# Output of a DFT surrogate for materials that may not exist

LiFeO2 (space group C2/c, monoclinic) | ML-r²SCAN+U (remark: without LO-TO splitting) | highest zone-center phonon: 598 cm⁻¹
Sc6MoO12 (space group R-3) | ML-r²SCAN (remark: without LO-TO splitting) | highest zone-center phonon: 810 cm⁻¹
AgB5S8 (space group F-43m, cubic) | ML-r²SCAN (remark: without LO-TO splitting) | highest zone-center phonon: 760 cm⁻¹
MnFeV2O8 (space group P1, triclinic) | ML-r²SCAN (remark: without LO-TO splitting) | highest zone-center phonon: 922 cm⁻¹